Approximate values from a learned model for real and hypothetical materials (not first-principles results).

Compound & Space group & System & Theory & Remark & Result \\
\hline
trigonal SrMg$_{2}$As$_{2}$(0001) covered by cubic CuBr(110) & - & - & ML-r2SCAN+rVV10 with HSE06 band edges & - & valence band step from SrMg$_{2}$As$_{2}$ to CuBr -0.50 eV \\
MgFeF$_{4}$ & Cmmm, No. 65 & - & ML-r2SCAN+U & without LO-TO splitting & highest Γ-point phonon frequency 534 cm⁻¹ \\
amorphous B$_{0.51}$Si$_{0.49}$O$_{0.63}$N$_{0.74}$ & - & - & ML-r2SCAN+rVV10 & a learned potential made the glass & formation energy -1.70 eV per atom \\
Mg8Cd4Zn3SnS16 & I-4m2 & (103) surface & ML-r²SCAN & - & surface energy per unit area 0.59 J/m² \\